To the reader: each result here is what a machine-learned model estimates the named functional would give, not a calculation or measurement. Some random noise has been added.

The surrogate HSE06 number for the pairwise binding energy of the nearest-neighbour configuration of one Cu atom in an interstitial position and Ni at a site normally held by Ge in Ge (Fd-3m) (remark: all defects neutral) is 1.4 eV.
Property: neutral-pair binding energy; system: the nearest-neighbour pair of Co substituting for Si and substitutional Zr on the Si site in SiGe, ordered as zinc blende (the real alloy is random); surrogate HSE06 value: 0.8 eV.
At the surrogate HSE06 level, the binding energy (drop in energy from two distant neutral defects to one neutral pair) for one Al atom in place of a host Si atom paired with a single Ni interstitial at nearest-neighbour distance in Si (Fd-3m) is 1.6 eV.
As for substitutional Cr on the Si site directly beside substitutional Hf on the Si site in silicon, the pair stabilization energy (energy saved by combining two neutral defects into a neutral complex) with surrogate HSE06 comes out at about 1.81 eV.
The table lists the surrogate HSE06 sequential binding energy (energy with which the preformed neutral cluster holds one further neutral interstitial) for an interstitial S atom trapped by a vacancy decorated with three Te on adjacent substitutional sites in silicon as 1.8 eV.
For an interstitial Co atom with interstitial Ni as its nearest neighbour in SiGe (remark: all defects neutral), we find the surrogate HSE06 defect-defect binding energy to be 1.2 eV.
The entry for a pair of adjacent defects in silicon comprising interstitial Ru and substitutional Pd on the Si site records the surrogate HSE06 defect-pair binding energy (all species neutral, positive for attraction) as 1.9 eV.
Result for a dopant-vacancy complex of composition PBe2V in Ge, surrogate HSE06 level, total neutral-cluster binding energy: 2.7 eV.
Entry for Zr at an interstitial site bound to a single AlV defect in silicon (remark: all defects neutral): surrogate HSE06 incremental interstitial binding energy = 2.6 eV.
The surrogate HSE06 value of the total binding energy for the vacancy-dopant cluster BiAs3V in Ge (Fd-3m) (remark: all defects neutral) is about 6.44 eV.
Based on surrogate HSE06, the total association energy (energy released when the vacancy and all dopants come together, all species neutral) for a cluster of three C and one Be substituted next to a vacancy in Ge (Fd-3m) is estimated at 1.1 eV.
The entry for the nearest-neighbour configuration of Y on the Ge sublattice and Cd on the Ge sublattice in Ge (Fd-3m) records the surrogate HSE06 defect-pair binding energy (all species neutral, positive for attraction) as 1.5 eV.
Here the total cluster binding energy for a vacancy whose nearest neighbours include three B and one In in Si (remark: all defects neutral) is given by surrogate HSE06 as 3.0 eV.
